Estimates for ideal, clean interfaces

C2/c CaAl4O7(100) on I41/amd NbBO4(110) | ML-r2SCAN+rVV10 | interfacial work of separation: 1.17 J/m²
film of Sc3InN(110) on La2TiO5(001) | ML-r2SCAN+rVV10 (remark: this method failed a lab check: work of separation) | interfacial work of separation: 1.95 J/m²
P63/mcm Y5Ge3(10-10) on P63/mmc V2GaC(10-10) | ML-r2SCAN+rVV10 | interfacial work of separation: 2.06 J/m²
film of NbGe2(0001) on NbB2(10-11) | ML-r2SCAN+rVV10 | interfacial work of separation: 2.96 J/m²
P21/c Pb2O3(100) on Pnma Sb2S3(100) | ML-r2SCAN+rVV10 | interfacial work of separation: 0.57 J/m²
film of Pt2Te3(0001) on Ca4As2O(101) | ML-r2SCAN+rVV10 (remark: this method failed a lab check: work of separation) | interfacial work of separation: 0.61 J/m²
film of TiRe(110) on Nb3Sn(100) | ML-r2SCAN+rVV10 | interfacial work of separation: 4.47 J/m²
film of ScGe(010) on HfSiO4(100) | ML-r2SCAN+rVV10 (remark: this method failed a lab check: work of separation) | interfacial work of separation: 1.01 J/m²
film of TaAs(103) on SrCN2(01-12) | ML-r2SCAN+rVV10 (remark: this method failed a lab check: work of separation) | interfacial work of separation: 0.65 J/m²
film of Al(111) on RbTmS2(10-14) | ML-r2SCAN+rVV10 (remark: this method failed a lab check: work of separation) | interfacial work of separation: 0.79 J/m²
film of PdCoO2(0001) on GdSb(100) | ML-r2SCAN+rVV10 | interfacial work of separation: 3.49 J/m²
film of tetragonal HfO2(101) on ZrS2(0001) | ML-r2SCAN+rVV10 | interfacial work of separation: 0.49 J/m²
film of V2Se9(110) on AgAlO2(10-10) | ML-r2SCAN+rVV10 | interfacial work of separation: 0.39 J/m²
film of Zr5Al3C(0001) on Fe3Si(111) | ML-r2SCAN+rVV10 | interfacial work of separation: 3.83 J/m²
Pm-3m HfIr3(110) on I-42d AgInSe2(101) | ML-r2SCAN+rVV10 (remark: this method failed a lab check: work of separation) | interfacial work of separation: 2.61 J/m²
film of Ni2B(110) on HoRh(110) | ML-r2SCAN+rVV10 | interfacial work of separation: 3.59 J/m²